Estimates, from a fitted model

Columns: ML-estimated thermionic work function [eV]; ML-estimated volume per atom [Å³/atom]; ML-estimated linear coefficient of thermal expansion [×10⁻⁶ K⁻¹]; ML-estimated Young modulus [GPa]; ML-estimated enthalpy of formation from the elements [eV/atom]
Hf$_4$Te$_3$Cd$_3$Se$_2$S$_6$: 4.88 25.5 9 54 -1.22
Sb$_6$Te$_3$S: 4.86 29.9 16 47.8 -0.12
TbMnV: 3.10 18.73 10 80 -0.05
Cs$_{0.1}$Rb$_{1.9}$ReCl$_6$: 5.07 28.1 33 19.9 -1.56
YTeI: 4.76 37.7 18 32.1 -1.61
Ge$_2$Sb$_{1.7}$Ga$_{0.3}$Te$_5$: 4.97 29.4 17 49.6 -0.19
W2Pd: 4.75 15.39 6.8 303 0.01
TiGe1.97Al0.03: 4.49 16.00 14 205 -0.48
GaS$_3$ [Cmcm, no. 63]: 5.40 22.6 15 35.8 -0.59
Zn$_{1.25}$Sn$_{0.75}$N$_2$: 4.56 12.82 5.8 184 -0.15
TlBi$_{0.09}$Sb$_{0.91}$Te$_2$: 4.75 32.8 20 47.9 -0.23
KCo3BiPd3S8: 4.78 18.82 14 72 -0.58
Pd$_{0.9}$S$_{0.1}$O$_2$: 6.60 11.49 9 122 -0.54
Cs3Bi3RhCl15: 4.90 31.0 32 18.3 -1.38
LaB$_{5.84}$O$_{0.25}$: 2.94 10.27 6.4 306 -0.63
Na$_4$Ni$_{24}$: 3.99 12.41 14 165 0.01
SnEuS$_2$: 3.85 25.3 15 64 -1.47
Sc$_5$F$_8$: 3.22 13.93 16 97 -3.43
MgTaCoSiB$_6$: 4.68 9.30 7.5 361 -0.46
LaAsS: 4.07 23.6 13 107 -1.81
HfNb$_2$: 3.58 19.53 7.5 75 -0.05
LuFeS$_3$: 4.68 19.75 12 87 -1.41
IrSi2 [Fm-3m]: 4.94 15.00 8.0 124 -0.50
VP$_{0.96}$Ru$_{0.04}$O$_3$: 4.55 11.49 12 124 -2.46